compound  space group  case  functional  remark  result
stannite Cu2ZnSnSe4  -  -  ML-r2SCAN  without LO-TO splitting  highest optical phonon frequency at Γ 230 1/cm
Ca2ZrO4  Imma  -  ML-r2SCAN  without LO-TO splitting  highest optical phonon frequency at Γ 647 1/cm
(30-32) YPdMg surface  P-62m  -  ML-r2SCAN  -  surface energy γ 1.11 J/m^2
a-In0.8Nd0.2O1.8–GaN interface  -  -  ML-r2SCAN with hybrid band edges  a learned potential made the glass; this method failed a lab check; 4f levels left out  conduction band offset (CBO, barrier for electrons) -1.09 eV
MnPdTe4  C2/m  -  ML-r2SCAN  -  compression modulus 37.0 GPa
film of Ir(111) on SrMoO4(001) (scheelite structure)  -  -  ML-r2SCAN+rVV10 with HSE06 band edges  -  electron barrier height 1.37 eV
melt-quenched amorphous (In0.44Y0.34B0.22)2O3  -  -  ML-r2SCAN with HSE06's shift  a learned potential made the glass; this method failed a lab check  predicted optical band gap (Tauc) 3.53 eV
SrTiO3/BiLuO3 heterojunction on LaScO3(001)  -  -  an ML model of a dielectric-dependent hybrid + spin-orbit coupling  this method failed a lab check  ΔEv (SrTiO3 relative to BiLuO3) -0.68 eV
Li3CdAsSe  R-3m  -  ML-r2SCAN and r2SCAN+rVV10  -  εs 14.6
LaRh2(111) [Fd-3m] contact on LaOS(110) [Cmce]  -  -  ML-r2SCAN+rVV10 with HSE06 band edges  this method failed a lab check  electron barrier height 0.96 eV
(1 1 1) Na4Mn10ZnSi9 surface  Pmmm  -  ML-PBEsol  -  surface energy γ 1.37 J/m^2
La2CeYN4  P2/m  -  ML-r2SCAN  -  formation energy per atom -1.65 eV atom⁻¹
La12Ni5Bi  Immm  -  ML-r2SCAN+rVV10  -  compression modulus 39.8 GPa
NaCl(100) [Fm-3m]/BaSb2O6(11-20) [P-31m] junction  -  -  ML-r2SCAN+rVV10  this method failed a lab check  interface separation energy 0.59 J/m^2
HfSiS contact to 1L-ZrNCl  -  -  ML-r2SCAN+rVV10 with HSE06 band edges  this method failed a lab check  electron barrier height 0.30 eV
Ba2SrWO6  Fm-3m  neutral V_Sr center, strontium-rich environment  ML-r2SCAN+U  -  defect formation energy 8.07 eV
melt-quenched amorphous B-Y-Nb-La-O (cation ratio B:Y:Nb:La = 36:30:17:17)  -  -  ML-r2SCAN with HSE06's shift  a learned potential made the glass; this method failed a lab check  predicted optical band gap (Tauc) 4.70 eV
LiBi2VO6  Cc  -  ML-r2SCAN  -  εs 27.2
AcTeBe  P-62m  -  ML-r2SCAN  -  compression modulus 54 GPa
Bi(0001) contact to 1L-PdS2  -  -  ML-r2SCAN+rVV10 with HSE06 band edges  this method failed a lab check  electron barrier height 0.43 eV
melt-quenched amorphous (Y0.61Al0.39)2O3  -  -  ML-r2SCAN  a learned potential made the glass  low-frequency dielectric constant 14.8
MgMnGa4Se8  P-4  -  ML-HSE06  -  high-frequency dielectric constant ε∞ 6.00
SrCaTl4Si2O8  P1  -  ML-r2SCAN+rVV10  -  CBM effective mass 0.62 m0
(1 1 1) MnZnGe2C2N2 surface  Pmm2  -  ML-r2SCAN  -  N adsorption energy (r2SCAN) 0.25 eV